MoSi<sub>2</sub>(101)/GaS(0001) interface
functional: ML-r2SCAN+rVV10
remark: this method failed a lab check
work of separation (WoS): 0.27 J/m^2

Ca<sub>4</sub>Ag<sub>2</sub>TeRuO<sub>12</sub> (space group R3, rhombohedral)
functional: ML-r2SCAN and HSE06
ε<sub>∞</sub>: 6.00

PdBe (space group Pnma, orthorhombic)
functional: ML-DFT-HSE06
estimated band gap: 0.00 eV

Ta<sub>2</sub>TiN (space group Immm, orthorhombic)
functional: ML-DFT-r2SCAN
intraband plasma frequency: 4.60 eV

Sr<sub>2</sub>Ir<sub>3</sub>AuSn<sub>4</sub> (space group Amm2, orthorhombic)
functional: ML-DFT-r2SCAN
intraband plasma frequency: 3.64 eV

C<sub>6</sub>H<sub>12</sub>Li<sub>2</sub>O<sub>12</sub>Se<sub>2</sub> (space group P-1, triclinic)
functional: ML-r2SCAN and r2SCAN+rVV10
static relative permittivity: 4.94

Zn<sub>0.6875</sub>Cd<sub>0.3125</sub>Se/HgTe<sub>0.375</sub>Se<sub>0.625</sub> heterostructure on GaAs(110)
functional: ML-HSE06+SOC
remark: this method failed a lab check
hole barrier from the first layer into the second layer: -1.18 eV

amorphous B82H18 at 2.096 g/cm³
functional: ML-DFT-r2SCAN
remark: a learned potential made the glass
static dielectric constant: 13.2